# Properties predicted by machine learning for possibly hypothetical materials

At the ML-r2SCAN level, Mg₂AgCd₈ in P4/mmm shows an energy of the lowest plasmon mode of 9 eV.
At the ML-r2SCAN level, Y₃Pd₃Al₈ in Immm shows an energy of the lowest plasmon mode of 15 eV.
At the ML-r2SCAN level, SrCu2Ga in P63/mmc shows an energy of the lowest plasmon mode of 10 eV.
At the ML-r2SCAN level, ScCuPb in P6₃mc shows an energy of the lowest plasmon mode of 13 eV.
According to ML-r2SCAN, YAuIn in P6̄2m has an energy of the lowest plasmon mode of 12 eV.
At the ML-r2SCAN level, Ba6Zn9Pd12Au5 in Cm shows an energy of the lowest plasmon mode of 9 eV.
According to ML-r2SCAN, CaSe2Cu2Al7 in I-4 has an energy of the lowest plasmon mode of 15 eV.
At the ML-r2SCAN level, VRu2Mn8 in C2/m shows an energy of the lowest plasmon mode of 13 eV.
According to ML-r2SCAN, Rh₇Pb₂Si₂ in Imm2 has an energy of the lowest plasmon mode of 19 eV.
According to ML-r2SCAN, Sc3Ni8Co in R3m has an energy of the lowest plasmon mode of 10 eV.
At the ML-r2SCAN level, Sc₃Mg in P4/mmm shows an energy of the lowest plasmon mode of 12 eV.
At the ML-r2SCAN level, Sr2PdAg3Sn4 in P-4m2 shows an energy of the lowest plasmon mode of 11 eV.
According to ML-r2SCAN, SrPSn2Ge in I4mm has an energy of the lowest plasmon mode of 13 eV.
At the ML-r2SCAN level, BaPd₄Sn₈ in I4/mmm shows an energy of the lowest plasmon mode of 13 eV.
At the ML-r2SCAN level, Ru₄GaGe in P4/mmm shows an energy of the lowest plasmon mode of 21 eV.
At the ML-r2SCAN level, CoN in P6₃/mmc shows an energy of the lowest plasmon mode of 10 eV.